ML estimates (not calculations)

We ran an ML model of the study of adsorption in HSE06 (starting from r2SCAN's structures) on Sc6Mg6ReAu11Sn12(100) (space group Pm, no. 6) and found that its energy of hydrogen adsorption with the Heyd–Scuseria–Ernzerhof (HSE06) functional is -0.27 eV. We ran ML-r²SCAN on the (110) surface of TiCoAs (space group F-43m) and found that its H adsorption energy (r2SCAN) is -1.29 eV.